{"compound": "Cd3Pd/a-Al2O3 stack", "method": "ML-r2SCAN", "remark": "a learned potential made the glass; this method failed a lab check", "metal gate effective work function [eV]": 3.94}